Compound  Space group  System  Functional  Remark  Result
Co$_2$FeSi (100)/SrSe (100) interface, fit 2  -  -  ML-r2SCAN+rVV10 with HSE06 band edges  this method failed a lab check  p-type SBH 2.34 eV
Mg$_3$TeSe$_2$  #9  Cl atom occupying a Se lattice site (Cl$_{Se}$), in the growth that favours it most  ML-r2SCAN+rVV10 with HSE06 band edges  further charges may be stable  E$_f$(q = +1, E$_F$ = E$_{VBM}$) -1.51 eV
Hg$_{14}$SnTi$_7$Ac$_2$Te$_{22}$  #160  -  ML-r2SCAN+rVV10  -  elastic tensor component C$_{12}$ 23 GPa
Rh2AuHg  P4/mmm  -  ML-r²SCAN  -  N(E$_F$) 0.83 per eV per atom
Sr7Ir(BO3)6  R-3  -  ML-r²SCAN  -  phonon free energy at 100 K 84.6 meV atom⁻¹
FrP$_2$  #12  -  ML-r2SCAN+rVV10 shifted to the HSE06 gap  -  index of refraction at 589 nm 2.87
C$_{14}$H$_9$IAs$_2$  #2  -  ML-HSE  -  estimated smallest valence-to-conduction band separation at the same k-point 3.28 eV
MoCoRuO6  P312  at 300 K  ML-r2SCAN+U  -  heat-capacity-weighted anharmonic linewidth (% of frequency) 2.11
NbLu$_3$O$_7$  #4  -  ML-r²SCAN  -  conduction-band polaron binding energy 360 meV
NiGaAl2As4  I-42m  -  ML-r²SCAN  -  magnitude of the spin polarization at the Fermi level 8.9 %
CoV$_2$ZrSi$_5$  #115  -  ML-r²SCAN  -  imaginary part of the interband dielectric function at 1 eV 29.1
TiAl (101)/α-MoB-type WB (112) stack  -  -  ML-r2SCAN+rVV10  this method failed a lab check  Young's contact angle 9 deg
Sc$_2$MgS$_4$  #227  In atom occupying a Mg lattice site (In$_{Mg}$)  ML-HSE  further charges may be stable  (+/0) CTL below the CBM 0.08 eV
Ba$_2$ZnN$_2$ (101) with a SiO$_2$ (110) [I$\bar{4}$2d] overlayer, fit 2  -  -  ML-r2SCAN+rVV10  -  interface dipole 4.29 eV
KNdS$_2$ (10$\bar{1}$4) with an AlB2-type YSi$_2$ (10$\bar{1}$0) overlayer  -  -  ML-r2SCAN+rVV10  -  interface dipole 1.32 eV
Co$_3$Mn$_2$Te$_3$O$_{16}$  #8  -  ML-r2SCAN+U  -  energy distance to the next-lowest conduction band with the same spin orientation 0.16 eV
Ag$_5$Zr$_5$As$_3$P$_2$O$_{25}$  #1  -  ML-r2SCAN + spin-orbit coupling  -  conduction-band spin splitting Δ$_c$ 0.0 meV
Rh$_2$VHf$_3$  #123  -  ML-r²SCAN  -  elastic tensor component C$_{44}$ 67.5 GPa
Ga$_2$In  #74  -  ML-r²SCAN  -  r.m.s. Fermi speed 11.8 ×10⁵ m/s
Pt$_3$Pd$_4$Ni$_2$  #71  -  ML-r²SCAN  -  lowest plasmon frequency 20.8 eV
KHgC$_2$N$_2$I  #63  -  ML-r2SCAN+rVV10  -  widest gap in the phonon density of states 1607 cm-1
Cr (100)/ZnSe$_2$ (110) interface  -  -  ML-r2SCAN+rVV10 with HSE06 band edges  this method failed a lab check  p-type SBH 0.70 eV
Ti$_4$CuCa$_3$  #59  -  ML-r²SCAN  -  reflectivity for light of wavelength 650 nm 56.0 %
Lu$_2$PaP  #115  -  ML-GGA-PBEsol  -  N(E$_F$) 1.04 per eV per atom